Throughout this document, values are a machine-learned model's estimates of what the named functional would produce, not calculations or measurements. Some random noise has been added.

Note that the estimated HSE06 binding energy of the added interstitial for an interstitial Mn atom held at a dopant-vacancy complex of composition Mg2V in Si (Fd-3m) (remark: all defects neutral) is 2.70 eV.
The estimated HSE06 functional places the binding energy for one Mo atom in an interstitial position adjacent to one P atom in place of a host Ge atom in GeO2 (P42/mnm) (remark: all defects neutral) at 1.70 eV.
For reference, the estimated HSE06 neutral binding energy (referenced to the two isolated neutral defects, positive if pairing is favoured) for H substituting for Sb directly beside a vacant Sb site in GaSb is about 1.9 eV.
For the Cr(110)/Ta-ended TaN(10-12) (tungsten carbide structure) junction incorporating P at 3.9 atoms per nm² (remark: not checked against measurements), we find the estimated r2SCAN interfacial work of separation (both surfaces relaxed, impurity retained by the one that binds it more strongly) to be 3.9 J/m².
We report the estimated HSE06 association energy (energy released on pairing, with all species neutral) for a defect pair in zircon, ZrSiO4 with H at an interstitial site next to the Pt_i defect as about 1.4 eV.
In this work, the defect-pair binding energy (all species neutral, positive for attraction) for a single Pd adatom in the first coordination shell of Ga on the Te sublattice in monolayer MoTe2 at the estimated HSE06 level is about 1.36 eV.
The estimated r2SCAN value of the segregation energy (final minus initial energy as the dopant leaves the semiconductor interior for the best interface site) for the vanadium interstitial placed at the Tm-on-SiGe(001) interface (remark: an idealized interface) is -2.16 eV.
